Output of a DFT surrogate.

ML-r2SCAN with hybrid band edges gives an a-CaS/4H-SiC stack (remark: a learned potential made the glass; this method failed a lab check) a conduction-edge offset (barrier for electrons) of -0.11 eV.